Wherever a method is named below, the value is a machine-learned estimate of what it would give, not a calculation or measurement. Some random noise has been added.

Our ML-HSE06 estimate of the E_bind (neutral defects, energy released on pairing) for the La-Ni pair (La_{Ge}–Ni_{Si}) in zincblende SiGe (F4̄3m, an ordered alloy) is 1.6 eV.
ML-HSE06 | a Mn interstitial complexed with a C interstitial in zinc-blende SiGe (F-43m, cubic, atomically ordered alloy) | binding energy E_b (positive means attraction) for neutral defects | 1.56 eV
For a system consisting of interstitial Cu complexed with Si-site Br in zinc-blende Si₀.₅Ge₀.₅ (an ordered alloy), the ML-HSE06 binding energy of the complex for neutral defects (isolated defects minus complex) is 1.6 eV.
The binding energy (positive if they attract) (between neutral defects) obtained with ML-HSE06 for the Nb–Al complex (Nb_{i}–Al_{Si}) in silicon is 1.9 eV.
Applied to a complex of a substitutional Bi impurity and an interstitial Al atom in germanium, ML-HSE06 gives the association energy for neutral defects (positive = bound) as 0.3 eV.
For reference, the ML-HSE06 association energy for neutral defects (positive if bound) for a nearest-neighbor Au_i–Ag_i pair in zinc-blende SiGe (ordered alloy) is 1.3 eV.
